| formula | functional | remark | separation work [J/m^2] |
|---|---|---|---|
| two-layer NbAgP2Se6 | ML-r2SCAN+rVV10 | this method failed a lab check | 0.274 |
| two-layer SI2O6 | ML-r2SCAN+rVV10 | this method failed a lab check | 0.290 |
| two-layer SbAsO3 | ML-r2SCAN+rVV10 | this method failed a lab check | 0.358 |
| NbTe2 homobilayer (parent space group 160) | ML-r2SCAN+rVV10 | this method failed a lab check | 0.452 |
| bilayer CrSrP2S6 | ML-r2SCAN+rVV10 | this method failed a lab check | 0.252 |
| bilayer ZnAs2O4 | ML-r2SCAN+rVV10 | this method failed a lab check | 0.353 |
| bilayer YOBr | ML-r2SCAN+rVV10 | this method failed a lab check | 0.242 |
| bilayer Sb2Se2Te | ML-r2SCAN+rVV10 | this method failed a lab check | 0.310 |
| two-layer MoAg2Se4 | ML-r2SCAN+rVV10 | this method failed a lab check | 0.290 |
| two-layer SnCPH3O3 | ML-r2SCAN+rVV10 | this method failed a lab check | 0.205 |
| two-layer PbO | ML-r2SCAN+rVV10 | this method failed a lab check | 0.352 |
| bilayer BiAsO3 | ML-r2SCAN+rVV10 | this method failed a lab check | 0.372 |
| two-layer Ta2MoS6 | ML-r2SCAN+rVV10 | this method failed a lab check | 0.368 |
| two-layer OsS2 | ML-r2SCAN+rVV10 | this method failed a lab check | 0.448 |
| two-layer NbOsSe4 | ML-r2SCAN+rVV10 | this method failed a lab check | 0.366 |
| two-layer TaRhTe4 | ML-r2SCAN+rVV10 | this method failed a lab check | 0.356 |